Estimates for ideal, clean interfaces

We ran surrogate r2SCAN+rVV10 on P-3m1 SrMg2As2(10-11) on P21/c HfO2(10-1) and found that its work of separation is 1.26 J/m².

We ran surrogate r2SCAN+rVV10 on cubic Sr3SnO(110) on top of pyrochlore Bi2Ir2O7(110) and found that its work of separation is 2.06 J/m².